ML-HSE06 + SOC gives a GaAs1−xPx (x = 0.75)/AlxGa1−xP (x = 0.75) heterostructure grown on GaP(001) (remark: this method failed a lab check) a band offset VBM(GaAs0.25P0.75) − VBM(Al0.75Ga0.25P) of 0.66 eV.
ML-HSE06 + SOC gives an InxAl1−xAs (x = 0.3125)/MgS1−xSex (x = 0.75) heterostructure grown on InP(110) (remark: this method failed a lab check) a band offset VBM(In0.3125Al0.6875As) − VBM(MgS0.25Se0.75) of 1.82 eV.
ML-HSE06 + SOC gives an AlxGa1−xSb (x = 0.5)/InP heterostructure grown on GaSb(110) (remark: this method failed a lab check) a band offset VBM(Al0.5Ga0.5Sb) − VBM(InP) of 0.67 eV.
ML-HSE06 + SOC predicts that an InP/Zn0.6875Cd0.3125S0.125Se0.625Te0.25 heterostructure grown on AlSb(001) (remark: this method failed a lab check) has a band offset VBM(InP) − VBM(Zn0.6875Cd0.3125S0.125Se0.625Te0.25) of 0.12 eV.
ML-HSE06 + SOC gives an AlxGa1−xSb (x = 0.6875)/AlxGa1−xSb (x = 0.25) heterostructure grown on GaSb(001) (remark: this method failed a lab check) a band offset VBM(Al0.6875Ga0.3125Sb) − VBM(Al0.25Ga0.75Sb) of -0.19 eV.
ML-HSE06 + SOC gives an AlxGa1−xSb (x = 0.6875)/InxGa1−xAs (x = 0.3125) heterostructure grown on InP(001) (remark: this method failed a lab check) a band offset VBM(Al0.6875Ga0.3125Sb) − VBM(In0.3125Ga0.6875As) of 0.50 eV.
ML-HSE06 + SOC gives an AlAs1−xSbx (x = 0.375)/HgxZn1−xS (x = 0.375) heterostructure grown on ZnSe(001) (remark: this method failed a lab check) a band offset VBM(AlAs0.625Sb0.375) − VBM(Hg0.375Zn0.625S) of 1.32 eV.
ML-HSE06 + SOC gives an InxGa1−xP (x = 0.9375)/InAs1−xSbx (x = 0.125) heterostructure grown on Ge(110) (remark: this method failed a lab check) a band offset VBM(In0.9375Ga0.0625P) − VBM(InAs0.875Sb0.125) of -0.86 eV.
ML-HSE06 + SOC gives an AlxGa1−xAs (x = 0.75)/In0.25Al0.75As0.5625Sb0.4375 heterostructure grown on InP(110) (remark: this method failed a lab check) a band offset VBM(Al0.75Ga0.25As) − VBM(In0.25Al0.75As0.5625Sb0.4375) of -0.41 eV.
ML-HSE06 + SOC predicts that an InxGa1−xAs (x = 0.6875)/Hg0.0625Cd0.9375S0.25Se0.75 heterostructure grown on GaSb(001) (remark: this method failed a lab check) has a band offset VBM(In0.6875Ga0.3125As) − VBM(Hg0.0625Cd0.9375S0.25Se0.75) of 0.87 eV.
ML-HSE06 + SOC gives In0.125Ga0.875As0.0625Sb0.9375/In0.625Ga0.375As0.625Sb0.375 on InAs(001) (remark: this method failed a lab check) a band offset VBM(In0.125Ga0.875As0.0625Sb0.9375) − VBM(In0.625Ga0.375As0.625Sb0.375) of 0.29 eV.
ML-HSE06 + SOC predicts that In0.375Ga0.625As/MgS on In0.1875Al0.8125As(001) (remark: this method failed a lab check) has a band offset VBM(In0.375Ga0.625As) − VBM(MgS) of 2.44 eV.
ML-HSE06 + SOC gives MgSe0.8125Te0.1875/In0.5Al0.5As0.5Sb0.5 on GaSb(001) (remark: this method failed a lab check) a band offset VBM(MgSe0.8125Te0.1875) − VBM(In0.5Al0.5As0.5Sb0.5) of -1.54 eV.
ML-HSE06 + SOC gives a Si1−xGex (x = 0.5625)/Si1−xGex (x = 0.03125) heterostructure grown on Si0.75Ge0.25(110) (remark: this method failed a lab check) a band offset VBM(Si0.4375Ge0.5625) − VBM(Si0.96875Ge0.03125) of 0.47 eV.
ML-HSE06 + SOC gives an In0.75Al0.1875Ga0.0625As/InxAl1−xAs (x = 0.8125) heterostructure grown on GaSb(001) (remark: this method failed a lab check) a band offset VBM(In0.75Al0.1875Ga0.0625As) − VBM(In0.8125Al0.1875As) of 0.02 eV.
ML-HSE06 + SOC predicts that Al0.1875Ga0.8125As/In0.875Ga0.125As0.9375P0.0625 on GaAs0.5625Sb0.4375(001) (remark: this method failed a lab check) has a band offset VBM(Al0.1875Ga0.8125As) − VBM(In0.875Ga0.125As0.9375P0.0625) of -0.07 eV.
ML-HSE06 + SOC predicts that an InSb/AlxGa1−xSb (x = 0.6875) heterostructure grown on InAs0.8125Sb0.1875(110) (remark: this method failed a lab check) has a band offset VBM(InSb) − VBM(Al0.6875Ga0.3125Sb) of 0.60 eV.
ML-HSE06 + SOC predicts that an In0.8125Ga0.1875As0.6875P0.3125/Hg0.6875Zn0.125Cd0.1875S heterostructure grown on InP(001) (remark: this method failed a lab check) has a band offset VBM(In0.8125Ga0.1875As0.6875P0.3125) − VBM(Hg0.6875Zn0.125Cd0.1875S) of 0.63 eV.
ML-HSE06 + SOC predicts that an InAs1−xSbx (x = 0.0625)/AlxGa1−xSb (x = 0.0625) heterostructure grown on Al0.5Ga0.5As(001) (remark: this method failed a lab check) has a band offset VBM(InAs0.9375Sb0.0625) − VBM(Al0.0625Ga0.9375Sb) of -0.63 eV.
ML-HSE06 + SOC gives a Si1−xGex (x = 0.96875)/MgS heterostructure grown on ZnSe0.9375Te0.0625(110) (remark: this method failed a lab check) a band offset VBM(Si0.03125Ge0.96875) − VBM(MgS) of 2.54 eV.
ML-HSE06 + SOC predicts that an AlxGa1−xAs (x = 0.0625)/Al0.125Ga0.875As0.625P0.375 heterostructure grown on InP(110) (remark: this method failed a lab check) has a band offset VBM(Al0.0625Ga0.9375As) − VBM(Al0.125Ga0.875As0.625P0.375) of 0.11 eV.
ML-HSE06 + SOC predicts that Zn0.25Cd0.75Se/Hg0.0625Zn0.9375Se0.125Te0.875 on GaSb(110) (remark: this method failed a lab check) has a band offset VBM(Zn0.25Cd0.75Se) − VBM(Hg0.0625Zn0.9375Se0.125Te0.875) of -0.74 eV.
ML-HSE06 + SOC predicts that an In0.3125Ga0.6875As0.1875Sb0.8125/In0.75Al0.25As0.5625Sb0.4375 heterostructure grown on GaSb(001) (remark: this method failed a lab check) has a band offset VBM(In0.3125Ga0.6875As0.1875Sb0.8125) − VBM(In0.75Al0.25As0.5625Sb0.4375) of 0.30 eV.
ML-HSE06 + SOC predicts that In0.375Ga0.625As/In0.125Al0.875As on InP(001) (remark: this method failed a lab check) has a band offset VBM(In0.375Ga0.625As) − VBM(In0.125Al0.875As) of 0.39 eV.
ML-HSE06 + SOC gives an In0.3125Ga0.6875As0.8125Sb0.1875/Zn0.25Cd0.3125Mg0.4375Se heterostructure grown on InP(001) (remark: this method failed a lab check) a band offset VBM(In0.3125Ga0.6875As0.8125Sb0.1875) − VBM(Zn0.25Cd0.3125Mg0.4375Se) of 1.45 eV.
ML-HSE06 + SOC gives an In0.25Al0.0625Ga0.6875N/InN heterostructure grown on GaN(0001) (remark: this method failed a lab check) a band offset VBM(In0.25Al0.0625Ga0.6875N) − VBM(InN) of -0.57 eV.
ML-HSE06 + SOC predicts that a ZnxMg1−xS (x = 0.1875)/GaP heterostructure grown on GaAs(001) (remark: this method failed a lab check) has a band offset VBM(Zn0.1875Mg0.8125S) − VBM(GaP) of -1.96 eV.
ML-HSE06 + SOC gives an InP/AlxGa1−xSb (x = 0.375) heterostructure grown on InP(001) (remark: this method failed a lab check) a band offset VBM(InP) − VBM(Al0.375Ga0.625Sb) of -1.13 eV.
ML-HSE06 + SOC gives an AlAs1−xPx (x = 0.0625)/InxAl1−xAs (x = 0.3125) heterostructure grown on In0.25Al0.75As(001) (remark: this method failed a lab check) a band offset VBM(AlAs0.9375P0.0625) − VBM(In0.3125Al0.6875As) of -0.16 eV.
ML-HSE06 + SOC predicts that a Si1−xGex (x = 0.28125)/Ge heterostructure grown on AlAs0.75P0.25(110) (remark: this method failed a lab check) has a band offset VBM(Si0.71875Ge0.28125) − VBM(Ge) of -0.55 eV.
ML-HSE06 + SOC predicts that a Si1−xGex (x = 0.71875)/Si1−xGex (x = 0.15625) heterostructure grown on Si(110) (remark: this method failed a lab check) has a band offset VBM(Si0.28125Ge0.71875) − VBM(Si0.84375Ge0.15625) of 0.61 eV.
ML-HSE06 + SOC predicts that an Al0.375Ga0.625As0.8125Sb0.1875/InP heterostructure grown on In0.625Al0.375As(001) (remark: this method failed a lab check) has a band offset VBM(Al0.375Ga0.625As0.8125Sb0.1875) − VBM(InP) of 0.55 eV.